{"formula": "3C-SiC(100) contacted by IrSn", "xc": "ML-r2SCAN with HSE06 band edges", "remark": "this method failed a lab check", "electron barrier [eV]": 0.7}
{"formula": "BeRa2As2S8", "sg": "P21", "xc": "ML-r2SCAN+rVV10 and PBEsol+U", "electronic permittivity": 5.3}
{"formula": "Ga3InAl12Sb16", "sg": "P-43m", "xc": "ML-r2SCAN", "mean lattice thermal conductivity with one isotope of each element at 300 K by the Boltzmann equation in r2SCAN [W/(m K)]": 29}
{"formula": "YTl2P2S7", "sg": "C2/c", "xc": "ML-r2SCAN+rVV10", "bulk modulus [GPa]": 26}
{"formula": "crystalline W3Rh on an a-ZrO2 substrate, interfacial oxygen 2 nm⁻²", "xc": "ML-r2SCAN", "remark": "a learned potential made the glass", "unrelaxed work of separation [J/m²]": 3.2}
{"formula": "RbCs3Se2", "sg": "Ibam", "xc": "ML-r2SCAN+rVV10", "energy of formation [eV per atom]": -1.3}
{"formula": "As2OSe2", "sg": "P1", "xc": "ML-r2SCAN+rVV10", "remark": "without LO-TO splitting", "top optical phonon [cm⁻¹]": 710}
{"formula": "W2Ga2Sr2BaInO12", "sg": "P-4m2", "xc": "ML-r2SCAN+rVV10", "predicted band gap [eV]": 0.0}
{"formula": "In0.0625Al0.25Ga0.6875N/In0.125Ga0.875N on GaN(0001)", "xc": "ML-HSE06 + SOC", "remark": "this method failed a lab check", "electron barrier from the first layer into the second [eV]": -0.5}
{"formula": "NpScK2Te4", "sg": "P2/m", "case": "(001) slab, from the bulk band edges", "xc": "ML-HSE06", "ionization potential [eV]": 1.9}
{"formula": "Pt6AgMg4Y2", "sg": "Pnma", "xc": "ML-r2SCAN", "predicted band gap [eV]": 0.0}
{"formula": "PtPd", "sg": "R-3m", "xc": "ML-r2SCAN", "plasma frequency [eV]": 7.5}